Neural-network predictions for possibly hypothetical materials (not calculations):

Compound & Space group & Functional & Estimated E$_{g}$ [eV] \\
\hline
ZnCd$_{2}$Te$_{3}$ & No. 194 & ML-r2SCAN+rVV10 & 1.20 \\
Sr$_{2}$BiH & No. 129 & ML-r2SCAN & 1.12 \\
K$_{2}$Y$_{6}$GeTe$_{2}$Se$_{3}$ & No. 139 & ML-r2SCAN+rVV10 & 0.00 \\
MgSr$_{2}$CoN$_{2}$ & No. 136 & ML-r2SCAN & 0.05 \\